A fitted model's guesses for possibly hypothetical materials (not simulated directly)

At the ML-r²SCAN+rVV10 level, bilayer YAsSe4 (remark: this method failed a lab check) shows a reversible work of separation per unit interface area of 0.259 J m⁻².
According to ML-r²SCAN+rVV10, VS2Br2 (2L) (remark: this method failed a lab check) has a reversible work of separation per unit interface area of 0.220 J m⁻².
At the ML-r²SCAN+rVV10 level, TiBr2 (2L) (remark: this method failed a lab check) shows a reversible work of separation per unit interface area of 0.201 J m⁻².
At the ML-r²SCAN+rVV10 level, NbAgTe4 (2L) (remark: this method failed a lab check) shows a reversible work of separation per unit interface area of 0.353 J m⁻².
According to ML-r²SCAN+rVV10, NbBr2 (2L) (remark: this method failed a lab check) has a reversible work of separation per unit interface area of 0.231 J m⁻².
At the ML-r²SCAN+rVV10 level, NiTe (2L) (remark: this method failed a lab check) shows a reversible work of separation per unit interface area of 0.607 J m⁻².
According to ML-r²SCAN+rVV10, CoBr3 (2L) (remark: this method failed a lab check) has a reversible work of separation per unit interface area of 0.224 J m⁻².
According to ML-r²SCAN+rVV10, PdTe (2L) (remark: this method failed a lab check) has a reversible work of separation per unit interface area of 0.761 J m⁻².
According to ML-r²SCAN+rVV10, Nb3SiTe6 (2L) (remark: this method failed a lab check) has a reversible work of separation per unit interface area of 0.360 J m⁻².
According to ML-r²SCAN+rVV10, Cu3S2O6Cl2 (2L) (remark: this method failed a lab check) has a reversible work of separation per unit interface area of 0.252 J m⁻².
According to ML-r²SCAN+rVV10, bilayer Nb2S6I (remark: this method failed a lab check) has a reversible work of separation per unit interface area of 0.274 J m⁻².
According to ML-r²SCAN+rVV10, TiGeTe4 (2L) (remark: this method failed a lab check) has a reversible work of separation per unit interface area of 0.352 J m⁻².
At the ML-r²SCAN+rVV10 level, LiInBr4O12 (2L) (remark: this method failed a lab check) shows a reversible work of separation per unit interface area of 0.510 J m⁻².
According to ML-r²SCAN+rVV10, Na2Hf(OH)6 (2L) (remark: this method failed a lab check) has a reversible work of separation per unit interface area of 0.456 J m⁻².
According to ML-r²SCAN+rVV10, bilayer Bi2O3 (group 2) (remark: this method failed a lab check) has a reversible work of separation per unit interface area of 0.414 J m⁻².
At the ML-r²SCAN+rVV10 level, VSiTe3 (2L) (remark: this method failed a lab check) shows a reversible work of separation per unit interface area of 0.290 J m⁻².